Estimates, from a fitted model

ML-estimated Debye temperature θ_D [K]:
GdTi13 | 354
Dy4Fe2O9 | 429
LaCa0.2Ba0.8NiO4 (I4/mmm) | 364
Tb0.95Yb0.05Sb2Pt2 | 190
In0.9Cr0.1GeSe3 | 189
Sr31Sn20 | 204
CrGeS3 | 293
Nb5Ni3O26Rh3Sr10 | 423
AlSeNO3 | 374
Ge3LaPt | 278
Si0.93Sn0.07 | 536
CdAg2I4 | 91.0
Fe5Si0.87Ge0.13B2 (I4/mcm) | 557
Ag0.6Pd0.4Te2 | 178
Ba0.75Ca4.25Sb3 (P63/mcm) | 236
HLuNa4 | 174